CsRbPdI₄ [Pmmm, No. 47], (111) slab
functional: ML-r²SCAN+rVV10
surface energy per unit area: 0.21 J m-2

FeAu₇ [Im3̄m, No. 229], (321) slab
functional: ML-r2SCAN
surface energy per unit area: 1.00 J m-2

Ba₄Ta₂O₉ [P3̄c1, No. 165], (101̄0) slab
functional: ML-r2SCAN
surface energy per unit area: 0.67 J m-2

NaCsAlWO₆ [P1, No. 1], (101̄) slab
functional: ML-r2SCAN
surface energy per unit area: 0.42 J m-2